Surrogate-model predictions

| compound | method | remark | work of separation [J/m2] |
|---|---|---|---|
| hexagonal MgB₂(10-10)/orthorhombic MgSiN₂(010) | ML-r2SCAN+rVV10 | this method failed a lab check: work of separation | 2.3 |
| Pnma ZrGe(001) on Fm-3m Rh2P(110) | ML-r2SCAN+rVV10 | - | 2.9 |